All results below come from a machine-learned surrogate that estimates what the named method would give; none is a calculation or measurement. Some random noise has been added.

[ML-predicted HSE06] The association energy (> 0 is attractive) for neutral pair from neutral constituents for a Cd–Au defect pair (Cd_B–Auᵢ) in zincblende BN is about 2.39 eV.
Here the Eb (energy released on pairing) for neutral pair from neutral constituents for interstitial Al next to interstitial Mo in ZrSiO4 (I41/amd) is given by ML-predicted HSE06 as 0.0 eV.
According to ML-predicted HSE06, the binding energy (positive if they attract) (between neutral defects) for the Cr_C–Ru_i center in diamond (C) equals 5.73 eV.
The predicted binding energy (positive if they attract) (between neutral defects) for Ru on Ti's site next to interstitial S in rutile TiO2 (P42/mnm), using ML-predicted HSE06, is about 1.2 eV.
The entry for a defect pair of phosphorus incorporated on the nitrogen sublattice and sodium at an interstitial site (P_N–Na_i) in zinc-blende BN records the ML-predicted HSE06 binding energy (positive if they attract) (between neutral defects) as about 1.2 eV.
The ML-predicted HSE06 value of the E_b (neutral pair from neutral constituents, > 0 is attractive) for the complex formed by a zirconium interstitial and the nitrogen interstitial (Zr_i–N_i) in monoclinic HZO (Pc, modeled as an ordered alloy) is 4.86 eV.
For Cu on Zr's site next to P on O's site in monoclinic ZrO2 (P21/c), ML-predicted HSE06 gives the binding energy of the complex (neutral defects, positive means attraction) as 4.0 eV.
For a nearest-neighbor Au(i)–Mg(Ga) pair in zinc-blende gallium(III) arsenide (F-43m, no. 216), the complex binding energy for neutral pair from neutral constituents (energy released on pairing) at the ML-predicted HSE06 level of theory is 1.2 eV.
ML-predicted HSE06 | the Ga_W substitutional defect in the first coordination shell of a vacancy left by a missing W atom in ML WS₂ | complex binding energy (sum of the two neutral formation energies minus that of the neutral pair) | about 0.9 eV
Our ML-predicted HSE06 estimate of the binding energy of the complex for neutral defects (energy released on pairing) for the Se(O)-Bi(Hf) associate in HfZrO4 (Pc, an ordered alloy) is about -0.3 eV.
ML-predicted HSE06 association energy for neutral pair from neutral constituents (positive means attraction) for the Na$_{\mathrm{i}}$-V$_{\mathrm{Hf}}$ complex in ferroelectric orthorhombic HfO$_2$: 7.98 eV.
For substitutional Li on the Mo site paired with an extra Nb atom on the monolayer at nearest-neighbour distance in ML MoS₂ (remark: all defects neutral), the defect-defect binding energy expected from ML-predicted HSE06 is 6.6 eV.
